Estimated by a model fitted to DFT

At the ML-predicted HSE06 level, substitutional As on the O sublattice next to Mg replacing a La atom in hexagonal La2O3 (remark: shallow levels aren't counted) shows a transition level below conduction band (+2/0) of 2.83 eV.

According to ML-HSE06, a molybdenum vacancy beside scandium replacing a molybdenum atom in bulk 2H-MoS2 has a binding energy of the -1 complex of 1.1 eV.

At the ML-HSE06 level, Ca substituting for C paired with a H interstitial in 4H-SiC (remark: shallow levels aren't counted) shows a ε(0/-1) measured down from the conduction band edge of 1.38 eV.

According to estimated DFT-HSE06, a Zn substitutional on Hf adjacent to vanadium at an interstitial site in hafnon (HfSiO₄) has a pairing energy (energy cost of separating the pair) for neutral defects of 9.25 eV.

According to ML-predicted HSE06, one Sc atom in place of a host Mg atom and interstitial Cl side by side in rock-salt MgO has a pair binding energy (Sc_Mg(+1) + Cl_i(-1) → Sc_Mg–Cl_i(0)) of 0.85 eV.

At the ML-estimated HSE06 level, the Be-on-Ga substitution as a nearest neighbour of Sb occupying one Ga site in beta-Ga2O3 (C2/m) (remark: shallow levels aren't counted) shows a ε(+2/+1) − E_V of 0.41 eV.

According to estimated r2SCAN, diffusing O interstitials in Al (fcc) has a migration barrier of 0.85 eV.

According to estimated r2SCAN, interstitial S [+2] in BeO (wurtzite) has a long-range migration barrier of 1.87 eV.

At the ML-HSE06 level, a complex of a C_Ga substitution and a H interstitial in zinc-blende GaAs (F-43m) shows a binding energy when E_F lies at mid-gap of 1.59 eV.

According to surrogate r2SCAN, Cr interstitial in charge state +2 in Al2O3 (R-3c) (corundum) has a migration enthalpy of 3.93 eV.

According to estimated HSE06, the Zn_Cu-Mn_i pair in Cu2O (Pn-3m) has a binding energy of the pair in charge state 0 of 0.91 eV.

At the ML-r2SCAN level, W_int with charge +4 in HfO2 (polar orthorhombic) shows an activation energy for migration of 2.73 eV.

At the ML-HSE06 level, a Cu atom occupying a Ge site paired with N at an O site in rutile GeO2 shows a reaction energy gain for Cu_Ge(0) + N_O(+2) → Cu_Ge–N_O(+2) of 4.05 eV.

At the ML-HSE06 level, the nearest-neighbour pair of one H atom in an interstitial position and one Y atom in place of a host Ga atom in crystalline InGaZnO4, with Ga and Zn ordered in rows shows a charge-conserving binding energy for Y_Ga(0) + H_i(+1) → Y_Ga–H_i(+1) of 0.24 eV.

According to surrogate r2SCAN, the As_O–V_O complex [-1] in ZrSiO4 (I41/amd) (zircon-type) has a migration energy of 3.9 eV.

According to ML-estimated HSE06, Sc substituting for B next to an extra, interstitial Ni atom in c-BN has a fixed-charge binding energy for Sc_B(0) + Ni_i(+2) → Sc_B–Ni_i(+2) of 0.58 eV.

According to surrogate HSE06, cadmium on the silicon site next to an extra, interstitial manganese atom in silicon has a binding energy (positive if they attract) (Fermi level at mid-gap) of 1.77 eV.

At the ML-predicted HSE06 level, Li at an interstitial site as a nearest neighbour of one Ta atom in place of a host Ga atom in zinc-blende GaP (F-43m) (remark: shallow levels aren't counted) shows a ε(+3/+2) above the valence band maximum of 0.42 eV.

According to ML-predicted HSE06, a nearest-neighbor pair of a F interstitial and a vacancy on the O site in monoclinic ZrO2 has a complex binding energy, v_O(0) + F_i(-1) → v_O–F_i(-1) of 0.75 eV.

According to ML-HSE06, Ag on In's site next to Hf on In's site in In0.5Ga0.5As, with In and Ga in alternate (001) planes (the real alloy is mostly random) has an association energy for Ag_In(-1) + Hf_In(+1) → Ag_In–Hf_In(0) of 0.32 eV.

According to estimated HSE06, a nearest-neighbor pair of Zn at a Sn site and Te substituting for O in litharge-type SnO (remark: shallow levels aren't counted) has a -1/-2 thermodynamic level (from VBM) of 0.59 eV.

At the ML-HSE06 level, Hf migration by the interstitial mechanism in SiO2 (P3221) (α-quartz, charge +1) shows a migration energy of 1.17 eV.

At the estimated r2SCAN level, vacancy-mediated Ba_C (V_C partner) with charge -4 in C (Fd-3m) (diamond-cubic) shows a hopping barrier for long-range diffusion of 8.15 eV.

At the ML-predicted HSE06 level, a complex of Fe at an In site and Zr replacing an In atom in bixbyite In2O3 (Ia-3) shows a binding energy for E_F pinned at mid-gap of 0.08 eV.